Machine-learning estimates, not calculations

Within estimated r2SCAN+rVV10, cubic niobium monoxide (100)/defect chalcopyrite zinc aluminum telluride (100) (remark: this method failed a lab check: work of separation) is found to have a work of separation (WoS) of 1.6 J/m². Within estimated r2SCAN+rVV10, orthorhombic Ti<sub>9</sub>Se<sub>2</sub>(010)/cubic TiRu(110) is found to have a work of separation (WoS) of 3.1 J/m². Pm-3m ScF3(110) on P63mc PbI2(0001) was studied in estimated r2SCAN+rVV10, where its work of separation (WoS) equals 0.2 J/m². CrB-type tantalum monoboride (001)/β′-NbRu(110) was studied in estimated r2SCAN+rVV10, where its work of separation (WoS) equals 5.7 J/m². Within estimated r2SCAN+rVV10, Im-3m Ta(110) on P-3m1 Hf2N2S(0001) (remark: this method failed a lab check: work of separation) is found to have a work of separation (WoS) of 3.2 J/m². I4/mmm Sr3Ti2O7(001) on P4mm BaTiO3(100) was studied in estimated r2SCAN+rVV10, where its work of separation (WoS) equals 3 J/m². α-Pt<sub>2</sub>Si(112)/orthorhombic Nb<sub>3</sub>B<sub>4</sub>(001) was studied in estimated r2SCAN+rVV10, where its work of separation (WoS) equals 3.8 J/m². hexagonal niobium gallium carbide (0001)/B2 ErMg(100) was studied in estimated r2SCAN+rVV10, where its work of separation (WoS) equals 3.2 J/m².